Q: What does ML-r2SCAN meta-GGA give for Ba4SnSb4 (space group P42/nmc) (calculated at 300 K)?
A: The lattice contribution to thermal conductivity in the isotopically pure limit is 1.14 W/mK.

Q: What does ML-r2SCAN meta-GGA give for NiZr2O5 (1 0 1) (space group Cmcm)?
A: The IP is 5.70 eV.